# ML estimates (not calculations)

With ML-r²SCAN, we obtain for the sodium calcium tantalum oxide Na₃Ca₂TaO₆ (space group C2/m) a conduction-band effective mass of 1.56 m₀.